Estimated by a model fitted to DFT

estimated r2SCAN gives mobile interstitial Ag in charge state +2 in SiO2 (α-quartz) a migration energy of 0.2 eV.
ML-r2SCAN predicts that the interstitial Ga atom, q = -1 in Al2O3 (θ-phase) has a rate-limiting migration barrier of 0.39 eV.